Machine-learning estimates (not simulated directly):

According to ML-DFT (r2SCAN), Sc5MgRh4 in P4/mmm has a free-carrier plasma frequency of 3.46 eV.

At the ML-DFT (r2SCAN) level, Y6In6Cu14Ge3Au7 in #71 shows a free-carrier plasma frequency of 3.62 eV.

At the ML-DFT (r2SCAN) level, Sc5Ni4Al6 in #71 shows a free-carrier plasma frequency of 2.71 eV.

At the ML-DFT (r2SCAN) level, Ti4Co5Al in P4/mmm shows a free-carrier plasma frequency of 3.45 eV.